Machine-learning estimates, not calculations

Task: estimate the surrogate r2SCAN+rVV10 result for tetragonal InGaAs₂(001) [zincblende (100)] covered by cubic RuAl(100) (remark: this method failed a lab check: work of separation).
Answer: work of separation (WoS) 4 J/m2

Q: What does surrogate r2SCAN+rVV10 give for rock-salt LiF(100) covered by hexagonal Ru(101̄0) (remark: this method failed a lab check: work of separation)?
A: The work of separation (WoS) is 0.6 J/m2.

Q: What does surrogate r2SCAN+rVV10 give for marcasite-type CuSe₂(001) covered by orthorhombic CaTi₂O₄(010)?
A: The work of separation (WoS) is 2.3 J/m2.

Q: What does surrogate r2SCAN+rVV10 give for hexagonal YCuO₂(101̄0) covered by tetragonal ZrSiSe(001) (remark: this method failed a lab check: work of separation)?
A: The work of separation (WoS) is 0.9 J/m2.

Q: What does surrogate r2SCAN+rVV10 give for bcc W(110) covered by cubic Nb₃Pt(100)?
A: The work of separation (WoS) is 5.3 J/m2.

Task: estimate the surrogate r2SCAN+rVV10 result for orthorhombic Au₂O₃(110) covered by tetragonal HfSiS(001) (remark: this method failed a lab check: work of separation).
Answer: work of separation (WoS) 1.9 J/m2

Q: What does surrogate r2SCAN+rVV10 give for β-Ta₂N(0001) covered by hcp Er(0001)?
A: The work of separation (WoS) is 4.2 J/m2.

Task: estimate the surrogate r2SCAN+rVV10 result for Pm-3m Po(100) on Fm-3m Au(111).
Answer: work of separation (WoS) 1.1 J/m2

Q: What does surrogate r2SCAN+rVV10 give for cubic ZnSe(111)A covered by hexagonal Zr₅Si₃(0001) (remark: this method failed a lab check: work of separation)?
A: The work of separation (WoS) is 2.4 J/m2.

Task: estimate the surrogate r2SCAN+rVV10 result for hexagonal Cr₂AlC(0001) covered by orthorhombic Y₃Ge₅(010).
Answer: work of separation (WoS) 3.3 J/m2

Q: What does surrogate r2SCAN+rVV10 give for tetragonal InGaSb₂(100) [zincblende (110)] covered by orthorhombic Rh₂S₃(010)?
A: The work of separation (WoS) is 1.4 J/m2.

Q: What does surrogate r2SCAN+rVV10 give for rhombohedral Al₂O₃(0001) covered by hexagonal Tc(0001) (remark: this method failed a lab check: work of separation)?
A: The work of separation (WoS) is 2.3 J/m2.

Q: What does surrogate r2SCAN+rVV10 give for orthorhombic ZnSiN₂(100) covered by trigonal CaZn₂P₂(101̄1)?
A: The work of separation (WoS) is 1.2 J/m2.

Q: What does surrogate r2SCAN+rVV10 give for antifluorite Rh₂P(110) covered by L12 ScRh₃(111)?
A: The work of separation (WoS) is 3.7 J/m2.

Task: estimate the surrogate r2SCAN+rVV10 result for orthorhombic Bi₂SiO₅(100) covered by cubic Cs₂TeBr₆(100).
Answer: work of separation (WoS) 0.3 J/m2

Task: estimate the surrogate r2SCAN+rVV10 result for D0a TaNi₃(100) covered by cubic MgAu(100).
Answer: work of separation (WoS) 3 J/m2

Task: estimate the surrogate r2SCAN+rVV10 result for hexagonal K₃Sb(0001) covered by orthorhombic AlInN₂(100) [wurtzite (11-20)].
Answer: work of separation (WoS) 0.6 J/m2

Task: estimate the surrogate r2SCAN+rVV10 result for Fm-3m Rh2P(100) on Pnma MgB4(001) (remark: this method failed a lab check: work of separation).
Answer: work of separation (WoS) 4.7 J/m2

Q: What does surrogate r2SCAN+rVV10 give for the interface between La(111) and Ti-terminated Ti₂SC(0001) (remark: this method has passed no lab check, and failed one on pairs that react)?
A: The interfacial cleavage energy is 2.6 J/m2.

Q: What does surrogate r2SCAN+rVV10 give for trigonal AgScSe₂(101̄0) covered by cubic SrTl(100) (remark: this method failed a lab check: work of separation)?
A: The work of separation (WoS) is 1.6 J/m2.

Task: estimate the surrogate r2SCAN+rVV10 result for tetragonal Ni₂B(110) covered by marcasite-type CuSe₂(010).
Answer: work of separation (WoS) 2.4 J/m2

Q: What does surrogate r2SCAN+rVV10 give for cubic Ni₃Ge(100) covered by cubic V₃Ge(100)?
A: The work of separation (WoS) is 4.9 J/m2.

Task: estimate the surrogate r2SCAN+rVV10 result for P42/mnm TiO2(110) on P42/mnm MnO2(110).
Answer: work of separation (WoS) 2.7 J/m2

Task: estimate the surrogate r2SCAN+rVV10 result for bcc Nb(111) covered by monoclinic MoO₂(010).
Answer: work of separation (WoS) 3.4 J/m2

Q: What does surrogate r2SCAN+rVV10 give for orthorhombic ScSi(010) covered by anti-ThCr2Si2-type Gd₂BiO₂(103)?
A: The work of separation (WoS) is 1.5 J/m2.

Q: What does surrogate r2SCAN+rVV10 give for tetragonal PdHg(110) covered by hexagonal Zr(101̄0)?
A: The work of separation (WoS) is 3.2 J/m2.

Task: estimate the surrogate r2SCAN+rVV10 result for rhombohedral PdCoO₂(011̄2) covered by cubic LaH₂(110).
Answer: work of separation (WoS) 2.1 J/m2

Q: What does surrogate r2SCAN+rVV10 give for trigonal Ag₂F(101̄0) covered by cubic CoAl(110)?
A: The work of separation (WoS) is 2.2 J/m2.

Q: What does surrogate r2SCAN+rVV10 give for tetragonal SrO₂(001) covered by hexagonal ZnO(101̄0)?
A: The work of separation (WoS) is 0.8 J/m2.

Q: What does surrogate r2SCAN+rVV10 give for P63mc MoN(10-11) on R-3m CuInO2(11-20) (remark: this method failed a lab check: work of separation)?
A: The work of separation (WoS) is 1.9 J/m2.

Q: What does surrogate r2SCAN+rVV10 give for Pm-3m YPt3(110) on R-3m RbTmO2(0001) (remark: this method failed a lab check: work of separation)?
A: The work of separation (WoS) is 0.6 J/m2.

Task: estimate the surrogate r2SCAN+rVV10 result for SiO₂(101) [P4₁2₁2] covered by orthorhombic BaCu₂Se₂(001).
Answer: work of separation (WoS) 1.9 J/m2